Neural-network predictions for known or invented materials:

C22H24LiTi4O4 (P-1, triclinic) by ML-r²SCAN+rVV10 shifted to the HSE06 gap => Abbe number 13.1
Fm-3m HgF2(110) on P63/mmc MoSe2(0001) by ML-r²SCAN+rVV10 => interface dipole 0.99 eV